Estimated by a model fitted to DFT

When the complex formed by B incorporated on the In sublattice and interstitial C in CuAu-I ordered In0.5Ga0.5As (space group #115) (alloy in an ordered configuration) is calculated with ML-predicted DFT-HSE06 (remark: shallow levels aren't counted), the (2+/1+) defect level above the top of the valence band is 0.3 eV. When Te migration by the interstitial mechanism in Si3N4 (space group P63/m) (β-phase, charge -2) is calculated with estimated DFT-r2SCAN, the migration barrier is 0.24 eV.